Throughout this document, values are a machine-learned model's estimates of what the named functional would produce, not calculations or measurements. Some random noise has been added.

At the ML-estimated r2SCAN level, the relaxed adhesion energy (work per area to split the interface, minimized over which surface keeps the impurity) for a film of Pt(111) on wolframite-type InTaO4(-111) with 3.5e14 B atoms per square centimetre at the interface (remark: not checked against measurements) is 1.33 J/m².
The ML-estimated HSE06 number for the binding energy (neutral pair relative to its separate neutral parts, positive if bound) of one Bi atom in place of a host Cd atom as a nearest neighbour of the H-on-Te substitution in CdTe is 1.4 eV.
If you need the association energy (energy released on pairing, with all species neutral) for the nearest-neighbour configuration of Ta occupying one Si site and a single Ca atom replacing Si in SiGe, ML-estimated HSE06 gives about 1.64 eV.
Here the binding energy (drop in energy from two distant neutral defects to one neutral pair) for a complex of a single Ta atom replacing Si and a single H atom replacing Ge at nearest-neighbour separation in SiGe is given by ML-estimated HSE06 as 2.76 eV.
We report the ML-estimated r2SCAN+rVV10 relaxed separation energy per unit area for K(110) on Ti-ended Ti2AlN(0001) (211 MAX structure) with Cl at an areal density of 7.8 nm^-2 between them (remark: this method has passed no lab check, and failed one on pairs that react) as 0.7 J/m2.
Using ML-estimated r2SCAN+rVV10, we find that the relaxed adhesion energy (work per area to split the interface, minimized over which surface keeps the impurity) for a film of TiN(001) on TaN(110) (rock salt structure) with 13.8 atoms/nm² of C at the interface (remark: this method has passed no lab check, and failed one on pairs that react) is 1.9 J/m2.
